Estimated by a model fitted to DFT

| Formula | Method | Remark | Work of separation [J m-2] |
|---|---|---|---|
| bcc W(100)/tetragonal NbP(101) junction | estimated r²SCAN+rVV10 | - | 5.13 |
| cubic V3Ge(111)/rhombohedral RbLuO2(0001) junction | estimated r²SCAN+rVV10 | this method failed a lab check: work of separation | 0.42 |
| L12 ScRh3(111)/kagome CoSn(0001) junction | estimated r²SCAN+rVV10 | - | 4.37 |
| L12 ScRh3(110)/hexagonal Sr(0001) junction | estimated r²SCAN+rVV10 | - | 2.81 |
| cubic YPt3(110)/cubic PbS(100) junction | estimated r²SCAN+rVV10 | this method failed a lab check: work of separation | 2.08 |
| CaCu5-type ThIr5(11-21)/fcc Au(111) junction | estimated r²SCAN+rVV10 | - | 2.97 |
| Ni(111) bonded to fluorite-structured NiSi2(110) | estimated r²SCAN+rVV10 | this method has passed no lab check, and failed one on pairs that react | 4.08 |
| anti-ThCr2Si2-type Gd2BiO2(101)/scheelite CaWO4(001) junction | estimated r²SCAN+rVV10 | this method failed a lab check: work of separation | 1.01 |
| monoclinic Ag2ZnSiO4(010)/cubic K2SnCl6(100) junction | estimated r²SCAN+rVV10 | - | 0.4 |
| P-6m2 WN(10-10) on C2/m As2Te3(001) | estimated r²SCAN+rVV10 | this method failed a lab check: work of separation | 0.5 |
| hexagonal AuSn(0001)/trigonal La2O3(01-11) junction | estimated r²SCAN+rVV10 | this method failed a lab check: work of separation | 0.92 |
| Im-3m W(110) on P6/mmm ThNi2(0001) | estimated r²SCAN+rVV10 | - | 4.87 |
| P63/mmc VP(10-10) on Pm-3m AuZn(100) | estimated r²SCAN+rVV10 | - | 2.08 |
| P63/mmc Dy(10-11) on F-43m BN(110) | estimated r²SCAN+rVV10 | this method failed a lab check: work of separation | 2.43 |
| fcc Ag(100)/cubic LaPd3(111) junction | estimated r²SCAN+rVV10 | - | 2.2 |
| P4/mmm MnPd(110) on Fd-3m C(100) | estimated r²SCAN+rVV10 | this method failed a lab check: work of separation | 4 |
| fcc Pt(110)/β-Mn-type Mo3Al2C(110) junction | estimated r²SCAN+rVV10 | - | 5.78 |
| Fm-3m Mg2Sn(111) on P-3m1 MgCl2(0001) | estimated r²SCAN+rVV10 | - | 0.18 |
| P63/mmc Cd(0001) on R-3m Sb2Te3(0001) | estimated r²SCAN+rVV10 | this method failed a lab check: work of separation | 0.44 |
| B27-TiB(001)/orthorhombic GaO2H(100) junction | estimated r²SCAN+rVV10 | this method failed a lab check: work of separation | 1.45 |
| Ce(111) on AlF3(01−12) (rhombohedral trifluoride structure) | estimated r²SCAN+rVV10 | this method failed a lab check: a work of adhesion's change between two substrates | 1.08 |
| rutile RuO2(101)/trigonal CaZn2As2(0001) junction | estimated r²SCAN+rVV10 | this method failed a lab check: work of separation | 0.81 |
| Im-3m Li(100) on P63/mmc Zr(10-11) | estimated r²SCAN+rVV10 | - | 1.71 |
| hexagonal Mg(10-10)/tetragonal HfO2(101) junction | estimated r²SCAN+rVV10 | this method failed a lab check: work of separation | 0.96 |
| hexagonal PtSn(10-10)/hexagonal BaAg5(10-10) junction | estimated r²SCAN+rVV10 | - | 1.53 |
| hexagonal Ru(10-10)/bcc Mo(111) junction | estimated r²SCAN+rVV10 | - | 5.21 |
| tetragonal Ba2ZnN2(110)/tetragonal MgH2(110) junction | estimated r²SCAN+rVV10 | - | 0.84 |
| tetragonal Nb3Si(110)/CsCl-type TbZn(110) junction | estimated r²SCAN+rVV10 | - | 3.03 |
| Cmcm HfTe5(010) on Fm-3m PtSn2(111) | estimated r²SCAN+rVV10 | - | 0.35 |
| orthorhombic CrB(010)/β-Mo2N(001) junction | estimated r²SCAN+rVV10 | - | 5.92 |
| MAX-phase Ti2AlN(0001)/tetragonal TaP(101) junction | estimated r²SCAN+rVV10 | - | 4.55 |
| cubic Li2Te(111)/rhombohedral CaGa2As2(10-14) junction | estimated r²SCAN+rVV10 | - | 0.6 |